ML-r2SCAN with HSE06 band edges predicts that the F_{O} defect in K6NbAs3O in P213, cubic (optimal growth conditions for forming the defect) (remark: further charges may be stable) has an energy of defect formation with the Fermi level at the gap centre of 0.7 eV.
ML-r²SCAN predicts that the Yb–AlGaN2 (0001) interface has an interface energy per unit area of 0.1 J m⁻².